Approximate values: calculated results with some random noise added.

At the approximate HSE06 level, the migration barrier (along [0 0 1]) for C hopping between interstitial positions in polar orthorhombic HfO2 (charge state +4) is 0.69 eV.
Here the migration barrier (along [0 0 1]) for Ag hopping between interstitial positions in α-quartz SiO2 (charge state +1) is given by approximate HSE06 as about 0.2 eV.
The approximate HSE06 value of the migration barrier (within the (1 0 0) plane) for H hopping between interstitial positions in monoclinic HfO2 (charge state -1) (remark: The r2SCAN search in the smaller supercell gave a path whose top lies 0.5 eV above this path's highest saddle in that same cell) is 1.99 eV.
The predicted migration barrier (in all three dimensions) for Al migration by the interstitial mechanism in HfSiO4 (I41/amd, zircon-type, charge +1), using approximate r2SCAN, is about 1.23 eV.
Q: What is the approximate HSE06 migration barrier (along [0 1 0]) for Br hopping between interstitial positions in ordered crystalline InGaZnO4 (charge state +1)? A: about 0.95 eV.
Note on Hf hopping between interstitial positions in anatase TiO2 (charge state +4): migration barrier (in all three dimensions) with approximate HSE06 is 2.04 eV.
The migration barrier (in all three dimensions) for Ca hopping between interstitial positions in GaSb (charge state +2), according to approximate r2SCAN, is 1.91 eV.
In approximate r2SCAN, the migration barrier (in all three dimensions) associated with Mo hopping between interstitial positions in InP (charge state +1, unpaired electrons: 5) (remark: The test that the top is a first-order saddle didn't settle) is 1.03 eV.
